Machine-learning estimates for materials that may not exist (not calculations)

compound; functional; remark; rigid work of separation [J/m^2]
ScTi on amorphous HfO2; ML-DFT-r2SCAN; a learned potential made the glass; 4.3
largely disordered AlY/Al2O3 gate stack; ML-DFT-r2SCAN; a learned potential made the glass; 3.2